orthorhombic PdNbY2 in Pmc21, orthorhombic by ML-r²SCAN → plasma energy ħω_p 2.27 eV
La12SnGe2Rh9 in Pmm2 by ML-r²SCAN → plasma energy ħω_p 2.24 eV
cubic ZnF3 in Pm-3m, cubic by ML-r²SCAN → plasma energy ħω_p 3.61 eV
tetragonal Sn2In2Ca in I4/mmm, tetragonal by ML-r²SCAN → plasma energy ħω_p 5.67 eV
tetragonal PtLaGe3 in I4mm, tetragonal by ML-r²SCAN → plasma energy ħω_p 4.37 eV
monoclinic V2TiP in P21/m, monoclinic by ML-r²SCAN, from the Fermi surface → average unscreened plasma frequency 2.97 eV
monoclinic Ni2ZnTi4Ge7 in C2/m, monoclinic by ML-r²SCAN → plasma energy ħω_p 2.61 eV
monoclinic Pt8PdCo2 in C2/m, monoclinic by ML-r²SCAN, from the Fermi surface → average unscreened plasma frequency 4.10 eV